Approximate values from a learned model for real and hypothetical materials

According to ML-r²SCAN, Cu3Se2 on InP(110) has an interface energy E_int of 0.31 J m-2.
At the ML-TASK level, MgBaKNaP2 (Pmc21, #26) shows an estimated band gap Eg of 2.24 eV.
According to ML-r²SCAN, the (10-1) surface plane of PdHf7O16 (palladium hafnium oxide) (P1, #1) has a specific surface energy of 1.53 J m-2.
At the ML-r²SCAN level, Mg3Zr4Si2 (magnesium zirconium silicide) (Amm2, #38) shows an intraband plasma frequency of 2.46 eV.
According to ML-r²SCAN+rVV10, a MgAl2O4(110)/ferroelectric orthorhombic HfO2(110) stack, fit 2 (remark: this method failed a lab check) has a work of separation per unit area of 2.87 J m-2.
According to ML-r²SCAN, PdNaSbO4 (P2/c, #13) has a shear modulus μ of 37.0 GPa.
According to ML-r²SCAN and r²SCAN+rVV10, InAgTeSe (Cc, #9) has an ε_inf of 9.3.
According to ML-r²SCAN, CsRbOsF6 (P312) has a low-frequency dielectric constant of 5.35.
According to ML-r²SCAN, a neutral Va_La center in LaSc3S6 (lanthanum scandium sulfide) (P21/m, #11) (La-rich) has an E_f of 8.16 eV.
According to ML-r²SCAN+rVV10, bilayer LiAlI4O12 (remark: this method failed a lab check) has a separation energy per unit area of 0.697 J m-2.
At the ML-r²SCAN+rVV10 level, BaTiSnSe5 (barium titanium tin selenide) (Pna21, #33) (at 300 K) shows a kL (no isotope scattering) of 0.77 W m-1 K-1.
At the ML-r²SCAN level, intermetallic ZrNi2Zn3 (P6/mmm, #191) shows an intraband plasma frequency of 4.50 eV.
At the ML model of a dielectric-dependent hybrid + spin-orbit coupling level, the PbZrO3–Sr0.5Ba0.5TiO3 heterointerface, strained to SrSnO3 (001) (remark: this method failed a lab check) shows a valence-band offset (PbZrO3 minus Ba0.5Sr0.5TiO3) of 0.55 eV.
According to ML-HSE06 + spin-orbit coupling, the Ga0.6875In0.3125As–GaSb0.75P0.25 heterointerface, strained to GaSb (001) (remark: this method failed a lab check) has a valence-band offset (In0.3125Ga0.6875As minus GaP0.25Sb0.75) of -0.24 eV.
At the ML-r²SCAN level, melt-quenched amorphous PSiOx (P:Si = 98:2) (remark: a learned potential made the glass) shows an ε(0) of 5.32.
According to ML-r²SCAN+rVV10, a Ni3Sn4(001)/Ca3Ti2O7(100) stack (remark: this method failed a lab check) has a work of separation per unit area of 0.96 J m-2.